# Properties predicted by machine learning for known or invented materials (not first-principles results)

We ran ML-r2SCAN+rVV10 on Na2S5(110) on a GaS(0001) substrate and found that its minimum atom–atom distance between film and substrate is 3.02 angstrom.